Xe(100)/CaZn2P2(0001) interface / ML-r²SCAN+rVV10 / shortest distance across: 3.52 Å
Ti4O5(101)/AlInN2(010) [wurtzite (10-10)] interface, lattice match 2 / ML-r²SCAN+rVV10 / shortest distance across: 1.87 Å
WTe2(001)/SrBi2O4(100) interface / ML-r²SCAN+rVV10 / shortest distance across: 3.58 Å
AlP(110)/SnO(001) interface / ML-r²SCAN+rVV10 / shortest distance across: 2.76 Å
ZnO(0001)A/ErNiSb(110) interface / ML-r²SCAN+rVV10 / shortest distance across: 2.05 Å
Pm-3m LiTl(110) on R-3m CaGa2As2(11-20) / ML-r²SCAN+rVV10 / shortest distance across: 2.61 Å
P63/mmc Re(0001) on P63mc ZnO(0001)A / ML-r²SCAN+rVV10 / shortest distance across: 2.01 Å
P63/mmc YCuO2(10-10) on Pn-3m Ag2O(110), fit 2 / ML-r²SCAN+rVV10 / shortest distance across: 2.12 Å
Sm2O2Se(01-11)/HfIr3(110) interface / ML-r²SCAN+rVV10 / shortest distance across: 2.06 Å
Pt(110)/Ba3P4(100) interface / ML-r²SCAN+rVV10 / shortest distance across: 2.24 Å
δ-NbN(100)/TaSe3(10-1) interface / ML-r²SCAN+rVV10 / shortest distance across: 2.67 Å
Cs2TeCl6(110)/TmOI(001) interface, lattice match 2 / ML-r²SCAN+rVV10 / shortest distance across: 3.71 Å
TaAs(001)/LaCuOS(101) interface / ML-r²SCAN+rVV10 / shortest distance across: 1.99 Å
P-3m1 SrMg2Sb2(0001) on P-3m1 CaO2H2(0001) / ML-r²SCAN+rVV10 / shortest distance across: 2.11 Å
Li2O(111)/LaSeF(10-10) interface, lattice match 2 / ML-r²SCAN+rVV10 / shortest distance across: 1.87 Å
MgGeAs2(001)/MgH2(100) interface / ML-r²SCAN+rVV10 / shortest distance across: 1.71 Å